Machine-learning estimates, not calculations

| compound | functional | remark | work of separation [J m-2] |
|---|---|---|---|
| TaIr₃(100) (Pm3̄m)/MoSi₂(001) (I4/mmm) | ML-r²SCAN+rVV10 | - | 5.26 |
| TaO₂(100) (P4₂/mnm)/MgWO₄(110) (P2/c) | ML-r²SCAN+rVV10 | this method failed a lab check: work of separation | 1.47 |